Output of a DFT surrogate for known or invented materials (not calculations):

Compound, Symmetry, Theory, Hole effective mass [m_0]
CsNbS3, P21/m, ML-r2SCAN+rVV10, 1.11
C26H36Br2Bi4O6, P-1, ML-r2SCAN+rVV10, 5.7
GeN4H10F6, P2_1/c, ML-r2SCAN+rVV10, 7.4
PmP2O6Br, P2_1, ML-r2SCAN, 4.3
KSbTeO6, P-31c, ML-r2SCAN, 9.7
Mg2(N3)I, P4/mbm, ML-r2SCAN+rVV10, 1.21
Sr2PbNb2O8, R3m, ML-r2SCAN, 2.25
TlPbCl3, R3c, ML-r2SCAN+rVV10, 0.98
Ba23Pt3S4O16, C2/m, ML-r2SCAN, 2.73
C19H12Cl2N2O4, P-1, ML-r2SCAN+rVV10, 9.2
C24H32N2O4, P-1, ML-r2SCAN, 10.5
NaLiGa2I8, R-3, ML-r2SCAN+rVV10, 2.98
Ba3Ga2N4, P2_1/m, ML-r2SCAN, 1.74
Np2SrO6, Immm, ML-r2SCAN+U, 5.2
AgAlSiS4, I-4, ML-r2SCAN+rVV10, 2.58
InPO3, P4_122, ML-r2SCAN+rVV10, 1.48
CaTl2Po2, R-3m, ML-r2SCAN+rVV10, 0.225
CuMoO4, P21/m, ML-r2SCAN, 5.3
CaMgSn2Se4, P2/m, ML-r2SCAN+rVV10, 0.277
TlInCr2O8, C2/m, ML-r2SCAN, 2.87
WMoO2S2, P3m1, ML-r2SCAN+rVV10, 0.95
AgSc2O2(PO4), Cm, ML-r2SCAN+rVV10, 5.2
Zn2SnPd2O8, C2/m, ML-r2SCAN, 2.94
C7H7BrSe, Pna2_1, ML-r2SCAN+rVV10, 4.8